InAs (111)A/CaZnF4 (112) by ML-r2SCAN+rVV10 (remark: this method failed a lab check) => separation work 0.72 J/m2
P-3m1 HfSe2(0001) on P-4m2 Si3Ge(210) [diamond structure (310)] by ML-r2SCAN+rVV10 (remark: this method failed a lab check) => separation work 0.43 J/m2
LaS (100)/SnWO4 (010) by ML-r2SCAN+rVV10 (remark: this method failed a lab check) => separation work 1.16 J/m2
TiAlN2 (110) [rock salt (100)]/Sb2TeSe2 (0001) by ML-r2SCAN+rVV10 (remark: this method failed a lab check) => separation work 0.68 J/m2
MgCl2 (0001)/Li3PO4 (101) by ML-r2SCAN+rVV10 (remark: this method failed a lab check) => separation work 0.20 J/m2
SrCaO2 (001) [Pnma]/InSe (0001) [P63/mmc] by ML-r2SCAN+rVV10 (remark: this method failed a lab check) => separation work 0.34 J/m2
Yb (100)/InSe (0001) [P-6m2] by ML-r2SCAN+rVV10 (remark: this method failed a lab check) => separation work 1.88 J/m2
Tm2O2S (0001)/Ag2BaS2 (10-11) by ML-r2SCAN+rVV10 (remark: this method failed a lab check) => separation work 0.63 J/m2
NiSb2 (101)/Ca2Si (100) by ML-r2SCAN+rVV10 (remark: this method failed a lab check) => separation work 1.42 J/m2
MgAl2O4 (100)/Mg2Sn (110) by ML-r2SCAN+rVV10 (remark: this method failed a lab check) => separation work 1.78 J/m2
Ir (111)/LaAsTe (001) by ML-r2SCAN+rVV10 (remark: this method failed a lab check) => separation work 2.31 J/m2
Fdd2 Sr3P4(010) on Fm-3m MgO(100), fit 2 by ML-r2SCAN+rVV10 (remark: this method failed a lab check) => separation work 0.44 J/m2
P63/mmc Mg(0001) on P-62m Pt2Ge(10-10) by ML-r2SCAN+rVV10 (remark: this method failed a lab check) => separation work 2.96 J/m2
Ba4Ta2O9 (10-12)/HgCdO2 (100) by ML-r2SCAN+rVV10 (remark: this method failed a lab check) => separation work 0.78 J/m2
trigonal Si3N4 (10-10)/LuNbO4 (010) by ML-r2SCAN+rVV10 (remark: this method failed a lab check) => separation work 2.00 J/m2
Pm-3m HfIr3(110) on P-3m1 CaMg2N2(10-11), fit 2 by ML-r2SCAN+rVV10 (remark: this method failed a lab check) => separation work 2.08 J/m2
P63mc AlN(10-10) on Pnnm RuAs2(010) by ML-r2SCAN+rVV10 (remark: this method failed a lab check) => separation work 1.39 J/m2
TiH2 (101)/Nb2Se (001) by ML-r2SCAN+rVV10 (remark: this method failed a lab check) => separation work 1.25 J/m2
RbLuSe2 (0001)/Mg3Nb6O11 (0001) by ML-r2SCAN+rVV10 (remark: this method failed a lab check) => separation work 0.64 J/m2
CaZrO3 (010)/KF (100) by ML-r2SCAN+rVV10 (remark: this method failed a lab check) => separation work 1.49 J/m2
PbZrO3 (001)/cubic ZnS (100), coincidence cell 2 by ML-r2SCAN+rVV10 (remark: this method failed a lab check) => separation work 1.17 J/m2
Pm-3m ScF3(110) on P63/mmc Sc2O2S(0001) by ML-r2SCAN+rVV10 (remark: this method failed a lab check) => separation work 1.25 J/m2
Ba3Nb2O8 (01-12)/Y2SiO5 (11-1) by ML-r2SCAN+rVV10 (remark: this method failed a lab check) => separation work 1.41 J/m2
ThSe2 (001)/TlBiS2 (0001) by ML-r2SCAN+rVV10 (remark: this method failed a lab check) => separation work 0.51 J/m2